Estimates, from a fitted model

For each compound: ML-estimated band gap [eV]; ML-estimated highest phonon frequency ω_max [meV]
Li2Sc2GeS5.4Nb0.6 is 1.59 51
C3.96O0.04H3Cl2HgN2 is 2.70 370
Cs2.97Rb0.03Ru2Cl9 (P63/mmc) is 1.61 45
Al2CuS4 is 1.47 56
CdNd2S7SnSr is 2.13 44
Eu8O8Pt3 is 1.00 49
Zn0.58Cd2.42P2 (P4_2/nmc, tetragonal) is 0.80 39
AgAsS3Zn is 2.12 48